Machine-learning estimates, not calculations

With ML-predicted HSE06 hybrid DFT, we obtain for a Cd–vacancy defect pair (CdSi–VSi) in zircon (ZrSiO₄) an E_b (energy cost of separating the pair) for E_F at midgap of -0.8 eV.

Calculations on K on Ga's site next to Te on N's site in wurtzite GaN (space group P63mc) with ML-HSE06 hybrid DFT yield an E_b (energy cost of separating the pair) for E_F at the CBM of 1.44 eV.

With estimated HSE06 hybrid DFT, we obtain for a Mo–Zr defect pair (MoGa–ZrGa) in β-gallium(III) oxide (space group C2/m) an E_b (energy cost of separating the pair) for Mo_Ga⁰ + Zr_Ga⁺¹ -> (Mo_Ga–Zr_Ga)⁺¹ of 0.08 eV.

Calculations on a Li–Ti defect pair (LiHf–TiHf) in monoclinic hafnia with ML-HSE06 hybrid DFT yield an E_b (energy cost of separating the pair) for Li_Hf⁻¹ + Ti_Hf⁰ -> (Li_Hf–Ti_Hf)⁻¹ of 0.42 eV.